Machine-learning estimates for real and hypothetical materials.

The (01-11) surface of Mg6Al2Pt4Rh [P-3m1] was studied in ML-RPBE, where its adsorption energy of CO calculated with the RPBE functional equals -1.41 eV.

Within an ML model of the study of adsorption in HSE06 (starting from r²SCAN's structures), the (101̄2) face of Cu1 Sb1 Sr1 [P6₃/mmc] is found to have a HSE06 ΔE_ads(H) of -0.38 eV.

The (101) face of Cu2 Hg1 Sn1 Te4 [I4̄] was studied in ML-RPBE, where its adsorption energy of CO calculated with the RPBE functional equals -0.42 eV.

The (103) face of Ge2 Ir5 Mn1 [P4/mmm] was studied in an ML model of the study of adsorption in HSE06+D4 (starting from r²SCAN's structures), where its adsorption energy of hydrogen from HSE06 with the D4 dispersion correction equals -0.90 eV.

The (10-14) surface of Hf3CN [R3m] was studied in ML-RPBE, where its RPBE ΔE_ads(*Cl) equals -2.87 eV.

Within an ML model of the study of adsorption in HSE06+D4 (starting from r²SCAN's structures), the (010) face of C1 Mo1 V1 [Pca2₁] is found to have an E_ads of H₂O (HSE06+D4) of -1.13 eV.

Within ML-r²SCAN, the (102) surface of W6GaGe [P4/mmm] is found to have a fluorine adsorption energy calculated with the r²SCAN functional of -1.64 eV.

Within ML-RPBE, the (101̄2) face of Ga2 In1 Ta3 [P6/mmm] is found to have a RPBE ΔE_ads(*C) of 1.17 eV.

Within an ML model of the study of adsorption in HSE06+D4 (starting from r²SCAN's structures), the (110) face of Si4 Zr5 [P4₁2₁2] is found to have an adsorption energy of sulfur from HSE06 with the D4 dispersion correction of -3.62 eV.

Within ML-RPBE, the (101̄) face of Rb1 S4 Zr2 [P2₁/m] is found to have a RPBE ΔE_ads(*O) of -0.27 eV.

The (010) face of C3 Nb7 Sc6 [Cmmm] was studied in ML-r²SCAN, where its hydrogen adsorption energy calculated with the r²SCAN functional equals -1.15 eV.

Within an ML model of the study of adsorption in HSE06 (starting from r²SCAN's structures), the (101̄0) face of niobium germanium carbide (Nb₂GeC) [P6₃/mmc] is found to have an adsorption energy E_ads of NH₃ calculated with the HSE06 hybrid functional of -1.02 eV.